orthorhombic MgCdSe$_2$(100) slab (Pmn2$_1$), from the bulk band edges by ML-DFT-HSE06 -> E$_{vac}$ − E$_{VBM}$ 6.55 eV
SrZn2N2 (P1), (100) surface, from the bulk band edges by ML-DFT-r2SCAN -> E$_{vac}$ − E$_{VBM}$ 3.27 eV
rhombohedral Sc$_3$InO$_6$(0001) slab (R$\bar{3}$), from the bulk band edges by ML-DFT-r2SCAN -> E$_{vac}$ − E$_{VBM}$ 5.78 eV
cubic Na$_2$UO$_4$(100) slab (Fd$\bar{3}$m), from the bulk band edges by ML-DFT-r2SCAN -> E$_{vac}$ − E$_{VBM}$ 5.25 eV